Estimates for ideal, clean interfaces

estimated r2SCAN+rVV10 predicts that Pb(111) on bcc W(100) has a work of separation of 3 J/m².